Estimates, from a fitted model

Columns: ML-estimated energy gap [electron volts]; ML-estimated room-temperature thermal conductivity [W m⁻¹ K⁻¹]; ML-estimated highest optical phonon frequency [THz]; ML-estimated enthalpy of formation from the elements [eV per atom]
Gd3SBr3O6 is 4.9 1.54 31.2 -2.82
RbHg2Cl5 is 3.8 0.401 10.3 -1.15
Au7O5F11 is 2.1 3.02 21.5 -0.74
Sn0.9Ca0.1S is 1.2 0.77 8.42 -0.65
Sc2Se0.09O2.91 is 5.2 9.0 20.5 -3.90
Ca2MnO3 is 3.7 5.3 14.9 -2.87
CsCd4In4.9Al0.1Te12 is 1.4 0.65 7.00 -0.51
Ga2HgTeSe3 is 1.7 0.98 7.80 -0.55